Predictions of a model fitted to DFT for real and hypothetical materials

| crystal | method | Gibbs free energy of grain boundary segregation [eV] |
|---|---|---|
| Ta(S) alloy at 600 K | ML-DFT (r2SCAN) | -2.33 |
| Te in Cu at 500 K | ML-DFT (r2SCAN) | -0.96 |
| Zn solute in hcp Co at 600 K | ML-DFT (r2SCAN) | -0.13 |
| Mo(In) alloy at 400 K | ML-DFT (r2SCAN) | -0.95 |
| Ti(In) alloy at 600 K | ML-DFT (r2SCAN) | -0.23 |
| Ti(Ni) alloy at 750 K | ML-DFT (r2SCAN) | -0.63 |
| W(Mg) alloy at 600 K | ML-DFT (r2SCAN) | -0.77 |
| Ta(Rh) alloy at 800 K | ML-DFT (r2SCAN) | -0.59 |